| Compound | Symmetry | System | Theory | Remark | Result |
|---|---|---|---|---|---|
| largely disordered PbRu/amorphous HfO2 | - | - | ML-r²SCAN | a learned potential made the glass; this method failed a lab check | WF_eff 4.25 eV |
| Pd4Tl4CdTe | P-4m2 | - | ML-r2SCAN+rVV10 | - | estimated band-gap energy 0.00 eV |
| a-Al16.6Ta10.9Mg10.2O62.3 | - | - | ML-r²SCAN | a learned potential made the glass | energy of formation per atom -3.02 eV per atom |
| Bi3V on amorphous HfO2 | - | - | ML-r²SCAN | a learned potential made the glass | unrelaxed work of separation 0.33 J m⁻² |
| tetragonal ZnSiAs2(110)/trigonal PtSe2(0001) | - | - | ML-r2SCAN+rVV10 with HSE06 band edges | - | valence band offset Ev(ZnSiAs2) − Ev(PtSe2) -0.07 eV |
| YMgGa2 | Pnma | - | ML-r²SCAN | - | unscreened plasma frequency 3.11 eV |
| amorphous silicon-antimony-tellurium-sulfur (12 at.% Si, 15 at.% Sb, 20 at.% Te and 53 at.% S) | - | - | ML-r2SCAN+rVV10 | a learned potential made the glass | dens. 3.60 g/cm³ |
| BaPtSn | P213 | (110) surface | ML-r²SCAN | - | surface energy σ 0.76 J m⁻² |
| a-Al30.4Zn8.3In2.9O58.3 | - | - | ML-r2SCAN+rVV10 | a learned potential made the glass | dens. 3.83 g/cm³ |
| Al(001)–TiAl-terminated Ti3AlN(111) interface | - | - | ML-r2SCAN+rVV10 | this method failed a lab check | interfacial cleavage energy 3.64 J m⁻² |
| BaCaSn2O6 | Pmn21 | neutral barium monovacancy, μ_Ba at the Ba-rich limit | ML-r2SCAN+U | - | formation energy E_f 10.06 eV |
| Sr3LaTeCrO8 | P-1 | - | ML-r2SCAN+U | without LO-TO splitting | ω_max(Γ) 724 cm^-1 |
| Y3CuSnTe7 | P63 | (21-31) facet, from the bulk band edges | ML-HSE | - | ionization potential 5.41 eV |
| Hf6TaAl3Ni2Au | P-3m1 | paired Au-on-Ta and Ta-on-Au antisites, charge: 0 | ML-r²SCAN | - | formation energy of a pair of neighbouring anti-site defects 0.43 eV |
| Hf3V7Ga3Mo9N17 | P4/mmm | - | ML-GGA-PBEsol | - | resistivity ρ at 300 K 34.6 μΩ·cm |
| Ag | R-3m | (01-18) facet | ML-r2SCAN+rVV10 | - | workfunction 4.30 eV |